| compound | functional | remark | V$_t$ shift [V] |
|---|---|---|---|
| a-SiO$_2$/a-HfO$_2$ heterostructure with a ternary oxide interlayer of 75 cation% W and 25 cation% U | ML-r²SCAN | a learned potential made the glass; this method failed a lab check; the HfO2 is largely crystalline | -0.231 |
| a-SiO$_2$/a-HfO$_2$ heterostructure with a ternary oxide interlayer of 50 cation% Ta and 50 cation% Ra | ML-r²SCAN | a learned potential made the glass; this method failed a lab check; the HfO2 is largely crystalline | -0.761 |
| amorphous SiO$_2$/HfO$_2$ gate stack with HoO_x dipole layer | ML-r²SCAN | a learned potential made the glass; this method failed a lab check; the HfO2 is largely crystalline | -0.340 |
| a-SiO$_2$/a-HfO$_2$ heterostructure with a ternary oxide interlayer of 75 cation% P and 25 cation% Ho | ML-r²SCAN | a learned potential made the glass; this method failed a lab check; the HfO2 is largely crystalline | -0.399 |
| a-SiO$_2$/a-HfO$_2$ heterostructure with a ternary oxide interlayer of 50 cation% Tc and 50 cation% Mg | ML-r²SCAN | a learned potential made the glass; this method failed a lab check; the HfO2 is largely crystalline | -0.288 |
| a-SiO$_2$/a-HfO$_2$ heterostructure with a ternary oxide interlayer of 75 cation% Pa and 25 cation% Ge | ML-r²SCAN | a learned potential made the glass; this method failed a lab check; the HfO2 is largely crystalline | -0.207 |
| amorphous SiO2/HfO2 with an oxide layer of 50% Gd and 50% W | ML-r²SCAN | a learned potential made the glass; this method failed a lab check; the HfO2 is largely crystalline | -0.251 |
| amorphous SiO2/HfO2 with an oxide layer of 75% Sc and 25% Li | ML-r²SCAN | a learned potential made the glass; this method failed a lab check; the HfO2 is largely crystalline | -0.406 |
| a-SiO$_2$/a-HfO$_2$ heterostructure with a ternary oxide interlayer of 75 cation% Ta and 25 cation% Ca | ML-r²SCAN | a learned potential made the glass; this method failed a lab check; the HfO2 is largely crystalline | -0.316 |
| a-SiO$_2$/a-HfO$_2$ heterostructure with a ternary oxide interlayer of 75 cation% Li and 25 cation% In | ML-r²SCAN | a learned potential made the glass; this method failed a lab check; the HfO2 is largely crystalline | -0.760 |
| a-SiO$_2$/a-HfO$_2$ heterostructure with a ternary oxide interlayer of 75 cation% Rb and 25 cation% Sm | ML-r²SCAN | a learned potential made the glass; this method failed a lab check; the HfO2 is largely crystalline | -1.745 |
| a-SiO$_2$/a-HfO$_2$ heterostructure with a ternary oxide interlayer of 75 cation% Sm and 25 cation% Zr | ML-r²SCAN | a learned potential made the glass; this method failed a lab check; the HfO2 is largely crystalline | -0.396 |